Predictions of a model fitted to DFT for materials that may not exist (not calculations)

KTa0.5Nb0.5O3/Ba0.5Sr0.5Zr0.75Sn0.25O3 on Sr0.5Pb0.5Zr0.75Ge0.25O3(001) was studied in an ML model of a dielectric-dependent hybrid+SOC (remark: this method failed a lab check), where its conduction-band offset (Ba0.5Sr0.5Zr0.75Sn0.25O3 minus KTa0.5Nb0.5O3) equals 2.41 eV.

Within an ML model of a dielectric-dependent hybrid+SOC, BaSn0.5Ti0.5O3/LaScO3 on BaTiO3(001) (remark: this method failed a lab check) is found to have a conduction-band offset (LaScO3 minus BaSn0.5Ti0.5O3) of 1.56 eV.

KxNa1−xNbO3 (x = 0.5)/LaInO3, coherently strained to (001)-oriented AgNbO3 was studied in an ML model of a dielectric-dependent hybrid+SOC (remark: this method failed a lab check), where its conduction-band offset (LaInO3 minus K0.5Na0.5NbO3) equals 2.14 eV.

Within an ML model of a dielectric-dependent hybrid+SOC, KTaO3/BaZrxHf1−xO3 (x = 0.75), coherently strained to (001)-oriented BaSnO3 (remark: this method failed a lab check) is found to have a conduction-band offset (BaZr0.75Hf0.25O3 minus KTaO3) of 1.48 eV.